According to ML-HSE06 hybrid DFT, TiRhAu (space group Cm) has a predicted band gap E$_g$ of 0.0 eV.
According to ML-r²SCAN+rVV10, a dilute substitutional B impurity (BP) in P (space group Cmce) has an impurity solution energy relative to its pure element of 0.9 eV.
According to ML-r²SCAN+rVV10 with HSE06 band edges, InN (0001)B with a Fe (111) overlayer, fit 4 (remark: this method failed a lab check) has an n-SBH of -0.9 eV.
At the ML model of the study of a defect (r²SCAN+rVV10, against HSE06's band edges, with one trapped carrier's self-interaction removed) level, an As substitutional on Te (AsTe) in ordered Mg$_{0.25}$Cd$_{0.75}$Te (space group P-43m) (remark: further charges may be stable) shows a mid-gap defect formation energy in the most favourable chemical-potential limit of 0.6 eV.
At the ML-r²SCAN+rVV10 level, BeIn$_2$P$_2$ (space group P2/m) shows a m$_h$* of 0.4 m_e.
At the ML-HSE06 + SOC level, a GaAs$_{0.375}$Sb$_{0.625}$/Al$_{0.625}$Ga$_{0.375}$As$_{0.5625}$Sb$_{0.4375}$ heterostructure, coherently strained to (110)-oriented GaAs (remark: this method failed a lab check) shows a ΔE$_c$ (Al$_{0.625}$Ga$_{0.375}$As$_{0.5625}$Sb$_{0.4375}$ relative to GaAs$_{0.375}$Sb$_{0.625}$) of 0.1 eV.
At the ML-r2SCAN meta-GGA level, the SrNb$_2$O$_6$ (0001) surface (space group R32) shows an E$_{surf}$ of 0.8 J/m^2.
At the ML-r2SCAN meta-GGA level, W$_2$Be$_2$C$_3$ (space group R-3m) shows a plasma frequency ω$_p$ of 3.7 eV.